compound; space group; case; functional; remark; result
Li (110) deposited on Sr-terminated SrVO3 (001); -; -; ML-r2SCAN+rVV10; this method failed a lab check; work of separation 1.10 J/m²
glassy Sn24.5Sr13.2O62.3; -; -; an ML model of a learned potential; -; density 4.55 g/cm³
CeAgS2; P21/c; 300 K; ML-r²SCAN; -; isotopically pure lattice thermal conductivity 0.93 W/(m K)
YPb2 on InAlP2(001); -; -; ML-r2SCAN with HSE06 band edges; this method failed a lab check; electron barrier 0.86 eV
C6H12PN3; R3m; -; ML-r2SCAN+rVV10; -; bulk modulus 11.7 GPa
glassy Si27.9B7.5Al2.4Y1.6O36.4N24.3; -; -; ML-r2SCAN with HSE06's shift; "a learned potential made the glass; this method failed a lab check"; predicted Tauc gap 5.12 eV
Nb9As4S8; P-62m; neutral S vacancy, S-rich; ML-r²SCAN; -; formation energy 3.41 eV
melt-quenched amorphous zirconium-hafnium-silicon (73 at.% Zr, 11 at.% Hf and 16 at.% Si); -; -; ML-r²SCAN; a learned potential made the glass; formation energy -0.21 eV/atom
Hf8ZrVN10; P1; -; ML-r²SCAN; -; predicted band gap 0.00 eV
La2Cu2Si3; Cmcm; -; ML-r²SCAN; -; plasma frequency 2.30 eV
glassy Hf-doped ZnO (12 cation % Hf); -; -; ML-r2SCAN+rVV10; a learned potential made the glass; formation energy -1.90 eV/atom
Bi2TaO6; P-1; -; ML-HSE; -; predicted band gap 2.19 eV
(010)-oriented V3TcW3O20 surface; C2/c; -; ML-r²SCAN; -; ionization potential 8.33 eV
C2/m Hf2Te(001) on Fd-3m CoCr2O4(100); -; -; ML-r2SCAN+rVV10 with HSE06 band edges; this method failed a lab check; electron barrier 1.62 eV
Sr3SnO; Pm-3m; -; ML-r2SCAN+rVV10; without LO-TO splitting; highest zone-center phonon 250 cm-1
(001)-oriented CsCaAs surface; P4/nmm; -; ML-r2SCAN+rVV10; -; ionization potential 2.02 eV
amorphous Si54Cu46 oxynitride with 24% N; -; -; ML-r²SCAN; a learned potential made the glass; static dielectric constant 7.7
(11-21)-oriented Pt6S surface; P-31m; -; ML-r²SCAN; -; surface energy 1.16 J/m2
AgY2O3F; P21/m; -; ML-HSE; -; electronic permittivity 3.63
NiAl (110) deposited on InTaO4 (−111); -; -; ML-r2SCAN+rVV10 with HSE06 band edges; -; electron barrier 1.76 eV
junction between SiSn (Sn fraction 0.03125) and In0.0625Al0.5Ga0.4375As0.8125P0.1875 on GaAs(001); -; -; ML-HSE06 + SOC; this method failed a lab check; hole barrier from the first layer into the second 0.26 eV
Ti3Pt5/GaP (100); -; -; ML-r2SCAN with HSE06 band edges; this method failed a lab check; electron barrier 1.10 eV
HfRh4Zn2Al; P4/mmm; -; ML-r²SCAN; -; bulk modulus 204 GPa
SrBe4O5; Pnna; -; ML-r²SCAN; -; formation energy -2.96 eV/atom
SnSe (010) (Cmcm)/tetragonal NbAs (001); -; -; ML-r2SCAN+rVV10; this method failed a lab check; work of separation 2.50 J/m²
(0001)-oriented Zr3Rh4Te surface; R-3m; -; an ML model of the study of adsorption in HSE06+D4 (starting from r2SCAN's structures); -; adsorption energy of H by HSE06+D4 -0.60 eV
1L-SnS supported on Rh (100); -; -; ML-r2SCAN+rVV10; -; unrelaxed work of separation 3.02 J/m²
1L-MoSe2 supported on PtTe; -; -; ML-r2SCAN+rVV10 with HSE06 band edges; this method failed a lab check; electron barrier 1.01 eV
film of cubic NaBr (100) on cubic InP (110); -; -; ML-r2SCAN+rVV10 with HSE06 band edges; -; valence offset (film less substrate) -2.11 eV
junction between K0.5Na0.5NbO3 and K0.5Ag0.5Ta0.25Nb0.75O3 on KTa0.25Sb0.75O3(001); -; -; an ML model of a dielectric-dependent hybrid + SOC; this method failed a lab check; electron barrier from the first layer into the second 0.03 eV
(10-1)-oriented Sr5CaTe6 surface; C2/m; from the bulk band edges; ML-HSE; -; ionization potential 4.89 eV
film of tetragonal BaSrTi2O6 (110) [perovskite (100)] on tetragonal NiF2 (101), fit 2; -; -; ML-r2SCAN+rVV10 with HSE06 band edges; -; valence offset (film less substrate) 0.95 eV